compound	symmetry	theory	result
Na7Sr8Ba9	R-3m	ML-r2SCAN, quasi-harmonic to first order	mean linear thermal expansion at 300 K by r2SCAN 24.1 10⁻⁶/K
Ca3Al2N4	Pnna	ML-r2SCAN	mean linear thermal expansion at 300 K 8.9 ppm/K